Estimated by a model fitted to DFT

| Crystal | Method | Work of separation [J/m²] |
|---|---|---|
| HfRu(111)/molybdenum phosphide (101̄0) | ML-r2SCAN+rVV10 | 4.48 |
| gold(I) bromide (001)/Ba₅Ta₄O₁₅(0001) | ML-r2SCAN+rVV10 | 0.26 |